According to ML-r2SCAN+rVV10, the TiO$_{2}$(101) (anatase structure)–Pd(001) interface (remark: this method failed a lab check) has a work of separation of 1.07 J/m².

At the ML-r2SCAN+rVV10 level, the CeO$_{2}$(110) (fluorite type)–Zn(0001) interface (remark: this method failed a lab check) shows a work of separation of 1.20 J/m².